At the ML-r2SCAN meta-GGA level, Na2Si2O5 [Pbam] shows an electron effective mass of 0.5 electron masses.
According to ML-r2SCAN+U, Mn<sub>4</sub>(V<sub>4</sub>O<sub>13</sub>)(VO<sub>4</sub>)(V<sub>2</sub>O<sub>7</sub>) [P-1] has an electron effective mass of 8 electron masses.
According to ML-r2SCAN+rVV10, NaTl<sub>2</sub>ScCl<sub>6</sub> [R-3] has an electron effective mass of 3 electron masses.
At the ML-r2SCAN meta-GGA level, Sr3MoO6 [Cc] shows an electron effective mass of 2.6 electron masses.
At the ML-r2SCAN+rVV10 level, C14H10HgN6S2 [C2/c] shows an electron effective mass of 4 electron masses.
According to ML-r2SCAN+rVV10, Sc<sub>2</sub>VAsO<sub>8</sub> [P4mm] has an electron effective mass of 1.7 electron masses.
At the ML-r2SCAN+rVV10 level, W(CH<sub>3</sub>)<sub>2</sub>(CO<sub>2</sub>)<sub>2</sub> [C2/m] shows an electron effective mass of 5 electron masses.
According to ML-r2SCAN+rVV10, HgInMnI [P3m1] has an electron effective mass of 0.6 electron masses.
At the ML-r2SCAN meta-GGA level, RbGdW<sub>2</sub>O<sub>8</sub> [C2/c] shows an electron effective mass of 5 electron masses.
According to ML-r2SCAN+U+rVV10, Mn<sub>2</sub>CdH<sub>6</sub> [P-31m] has an electron effective mass of 0.6 electron masses.
According to ML-r2SCAN+rVV10, S<sub>4</sub>H<sub>4</sub>I<sub>6</sub>Ga<sub>2</sub>N<sub>2</sub> [P2<sub>1</sub>/c] has an electron effective mass of 5 electron masses.
According to ML-HSE06 with spin-orbit coupling where it matters, ZnCaGeO4 [Pnma] (carriers: electrons) has an electron effective mass of 0.4 electron masses.